P3221 SiO2(01-11) on Fd-3m Gd2Sn2O7(110) by ML-r2SCAN+rVV10 => interface dipole barrier 2.50 eV
LaTmAl3In3Te12 (Cmc21) by ML-r2SCAN+rVV10 => stiffness coefficient c12 18 GPa
Mn3Cr3Sb2O16 (Cm) by ML-HSE => electronic dipole polarizability 37.8 Å³ per formula unit
HfGe2B4Pd6Rh22 (P63/mmc) by ML-r²SCAN => cohesive energy 5.51 eV per atom
Sr3Au4In7 (C2/m) by ML-r²SCAN => color coordinate L* 86.7
Ti3PtAl3Ge2 (P-62m) by ML-r²SCAN => reflectance (λ = 450 nm) 46.8 %
ZrTi2Mn2Nb2In (P-3m1) by ML-r2SCAN+D4 => Fermi-level density of states 0.67 per eV per atom
K2Ca3CdBr10 (Cmcm) by ML-r2SCAN+rVV10 shifted to the HSE06 gap => c-axis refractive index at 589 nm 1.78